Surrogate-model predictions

formula & functional & remark & result \\
\hline
TiSi2(001) (C54 structure)–La(111) interface & ML-estimated r2SCAN+rVV10 & this method has passed no lab check, and failed one on pairs that react & separation work 2.55 J/m² \\
PtCoO2(01-12) (R-3m) on a Ti5Se4(110) (I4/m) substrate & ML-estimated r2SCAN+rVV10 & - & ideal work of separation (W_sep) 1.77 J/m² \\
LuIr2(100) (Fd-3m) on a NbP(001) (I4_1md) substrate & ML-estimated r2SCAN+rVV10 & - & ideal work of separation (W_sep) 4.32 J/m² \\
P63/mmc Os(0001) on P6/mmm TaB2(10-11) & ML-estimated r2SCAN+rVV10 & - & ideal work of separation (W_sep) 4.25 J/m² \\
Lu(10-11) (P6_3/mmc) on a RhSi(100) (P2_13) substrate & ML-estimated r2SCAN+rVV10 & - & ideal work of separation (W_sep) 3.64 J/m² \\
AlN(10−10) (wurtzite structure)–NiAl(110) interface & ML-estimated r2SCAN+rVV10 & this method failed its lab check & separation work 2.27 J/m² \\
In(110) (I4/mmm) on a Mo5Si3(100) (I4/mcm) substrate & ML-estimated r2SCAN+rVV10 & - & ideal work of separation (W_sep) 2.78 J/m² \\
Fm-3m Al(111) on Fm-3m Ni(110) & ML-estimated r2SCAN+rVV10 & - & ideal work of separation (W_sep) 4.62 J/m² \\
Co2Si(100) (Pnma) on a SrGeO3(11-1) (C2/c) substrate & ML-estimated r2SCAN+rVV10 & this method failed a lab check: work of separation & ideal work of separation (W_sep) 1.26 J/m² \\
Fm-3m KH(100) on F-43m GaP(110) & ML-estimated r2SCAN+rVV10 & - & ideal work of separation (W_sep) 0.5 J/m² \\
Ru(10-10) (P6_3/mmc) on a TmIn3(100) (Pm-3m) substrate & ML-estimated r2SCAN+rVV10 & - & ideal work of separation (W_sep) 3.52 J/m² \\
Pb(100) (Fm-3m) on a Cd2GeAs4(001) (Pnma) substrate & ML-estimated r2SCAN+rVV10 & this method failed a lab check: work of separation & ideal work of separation (W_sep) 0.55 J/m² \\
P6/mmm SrAg5(0001) on I41/amd Sn(110) & ML-estimated r2SCAN+rVV10 & - & ideal work of separation (W_sep) 1.66 J/m² \\
RuO2(100) (rutile structure)–Sr(111) interface & ML-estimated r2SCAN+rVV10 & this method has passed no lab check, and failed one on pairs that react & separation work 3.24 J/m² \\
Na(110) (Im-3m) on an YMg(110) (Pm-3m) substrate & ML-estimated r2SCAN+rVV10 & - & ideal work of separation (W_sep) 0.83 J/m² \\
Ta2B(101) (I4/mcm) on a Pd(111) (Fm-3m) substrate & ML-estimated r2SCAN+rVV10 & - & ideal work of separation (W_sep) 5.03 J/m² \\
Pt2B(0001) (P6_3/mmc) on a HfSe2(0001) (P-3m1) substrate & ML-estimated r2SCAN+rVV10 & this method failed a lab check: work of separation & ideal work of separation (W_sep) 0.77 J/m² \\
NbSe2(0001) (P6_3/mmc) on an Ir4Si5(001) (P2_1/m) substrate & ML-estimated r2SCAN+rVV10 & - & ideal work of separation (W_sep) 1.77 J/m² \\
Pt(100) (Fm-3m) on a B13C2(0001) (R-3m) substrate & ML-estimated r2SCAN+rVV10 & - & ideal work of separation (W_sep) 5 J/m² \\
NiSi2(111) (fluorite structure)–Pd(111) interface & ML-estimated r2SCAN+rVV10 & this method has passed no lab check, and failed one on pairs that react & separation work 4.16 J/m² \\
Ni3S2(10-11) (R32) on a Na2O(110) (Fm-3m) substrate & ML-estimated r2SCAN+rVV10 & this method failed a lab check: work of separation & ideal work of separation (W_sep) 0.94 J/m² \\
P6/mmm NbB2(10-11) on P63/mmc Er(0001) & ML-estimated r2SCAN+rVV10 & - & ideal work of separation (W_sep) 3.5 J/m² \\
Pm-3m TiRu(100) on I4/mcm Hf2Si(211) & ML-estimated r2SCAN+rVV10 & - & ideal work of separation (W_sep) 5.17 J/m² \\
Im-3m Ra(110) on P-31c Ti3O(0001) & ML-estimated r2SCAN+rVV10 & - & ideal work of separation (W_sep) 1.63 J/m² \\